Estimates, from a fitted model

# ML-estimated bandgap [electron volts]; ML-estimated fusion temperature [K]; ML-estimated formation enthalpy [eV/atom]
Ba0.04Sr10.96Ti10O31 (barium strontium titanium oxide) = 3.26, 2276, -3.46
Li7TaN4 (lithium tantalum nitride) = 3.24, 1417, -0.89
Zn1.98Co0.02TeMoO7 = 3.97, 1129, -1.71
Tl2Cd0.1Hg0.9GeS4 = 2.12, 851, -0.39
Ca0.95La0.05SnO3 (calcium lanthanum tin oxide) = 4.68, 2233, -2.64
Y3GaNiS7 (yttrium gallium nickel sulfide) = 1.77, 1617, -1.74
Cs4P2Se4O3 = 3.03, 758, -1.62
BiOBr0.93I0.07 = 2.38, 882, -1.16
SmHo2S5 (samarium holmium sulfide) = 2.14, 1863, -2.30
Sr1.84Ba0.16MgP2 (strontium barium magnesium phosphide) = 1.83, 1575, -1.18
WN2O5 = 3.20, 552, -0.81
As4BaCaZn4 = 0.52, 1529, -0.74
CuSbSO = 1.48, 978, -0.74
LiMg0.94Zn0.06P (lithium magnesium zinc phosphide) (#216) = 2.27, 1583, -0.89
Ba3MnIn2Sb4O17 = 2.37, 1656, -2.18
KAg2Sb0.5P0.5S4 = 2.47, 920, -0.53
Sb2Se1.74S1.26 = 1.31, 830, -0.27
Ir6In32O21 (iridium indium oxide) = 1.05, 1376, -1.15
Rb(GeSe2)2 = 1.94, 810, -0.64
BaC2Se2O6F6 = 6.01, 505, -1.82
Rb3CaH5 (P4/ncc) = 4.67, 824, -0.37
Cu2.9Zn0.1SbS4 = 0.92, 940, -0.33
CsMgAsS4 (#62) = 2.65, 897, -0.97
NaCa3SbO6 = 4.51, 2092, -2.70